Machine-learning estimates, not calculations

{"formula": "hexagonal Pt2B(10-10) grown on rhombohedral B13C2(01-12)", "xc": "ML-predicted r2SCAN+rVV10", "work of separation [J/m²]": 3.65}
{"formula": "P-3m1 MgCl2(0001) on Fm-3m SrCl2(111)", "xc": "ML-predicted r2SCAN+rVV10", "work of separation [J/m²]": 0.17}
{"formula": "C15 PrPt2(100) grown on orthorhombic Pd7Se4(010)", "xc": "ML-predicted r2SCAN+rVV10", "work of separation [J/m²]": 3.01}
{"formula": "A15 Cr3Si(100) grown on TiO2(100) [P4_2/mnm]", "xc": "ML-predicted r2SCAN+rVV10", "remark": "this method failed a lab check: work of separation", "work of separation [J/m²]": 2.02}